## Ca<sub>12</sub>Si<sub>3</sub>O<sub>20</sub>H<sub>4</sub> in P4<sub>2</sub>/n, No. 86
ML-r²SCAN results
mean electron effective mass: 0.58 electron masses